Surrogate-model predictions

Formula, Space group, Case, Theory, Remark, Result
HfO2, Pca21, Ni on Hf's site next to Se on O's site, ML-predicted HSE06, -, binding energy (positive if they attract) (Ni_Hf(0) + Se_O(+2) → Ni_Hf–Se_O(+2)) 2.93 eV
ZnO, -, Feᵢ–Cl_{O} complex, ML-estimated HSE06, -, binding energy (positive if they attract) (Fermi level at mid-gap) -0.7 eV
monoclinic ZrO₂, "P2₁/c, no. 14", Clᵢ–Ta_{Zr} complex, ML-estimated HSE06, shallow levels aren't counted, transition level above valence band (+3/+2) 0.31 eV
4H-SiC, -, Feᵢ–Cl_{C} complex, ML-HSE06, -, binding energy (positive if they attract) (Fermi level at the valence band's top) -2.11 eV
bixbyite In₂O₃, -, Cu_{In}–As_{In} complex, ML-HSE06, -, binding energy (positive if they attract) (As_In(+2) + Cu_In(-2) → As_In–Cu_In(0)) 1.8 eV
rutile SnO₂, -, "Geᵢ diffusion, q=0", surrogate HSE06, -, migration barrier 0.67 eV
cubic Y2O3, Ia-3, complex formed by manganese substituting for yttrium and silicon substituting for yttrium, surrogate HSE06, shallow levels aren't counted, transition level below conduction band (-2/-3) 0.39 eV
GaN, -, Cuᵢ–Cl_{N} complex, ML-HSE06, -, binding energy (positive if they attract) (Fermi level at the conduction band's bottom) 1.15 eV
wurtzite AlN, P63mc, Ca on Al's site next to Sn on Al's site, surrogate HSE06, -, binding energy (positive if they attract) (Fermi level at the conduction band's bottom) -0.23 eV
fluorite-type CaF₂, -, "Asᵢ diffusion, q=+1", surrogate r2SCAN, -, migration barrier 1.13 eV
Si2N2O, Cmc21, C on O's site next to Ta on Si's site, ML-predicted HSE06, -, binding energy (positive if they attract) (between neutral defects) 2.94 eV
hexagonal BN, -, "Coᵢ diffusion, q=0", surrogate r2SCAN, -, migration barrier 0.16 eV
C, Fd-3m, Si on C's site next to Te on C's site, ML-HSE06, shallow levels aren't counted, transition level above valence band (+1/0) 3.19 eV
Si, -, Cuᵢ–Sb_{Si} complex, ML-estimated HSE06, shallow levels aren't counted, transition level above valence band (+2/+1) 0.63 eV
MgO, -, Zr_{Mg}–Al_{Mg} complex, ML-estimated HSE06, -, binding energy (positive if they attract) (Fermi level at the conduction band's bottom) 0.38 eV
β-Ga₂O₃, "C2/m, no. 12", S_{O}–P_{O} complex, estimated HSE06, shallow levels aren't counted, transition level above valence band (+1/-1) 2.97 eV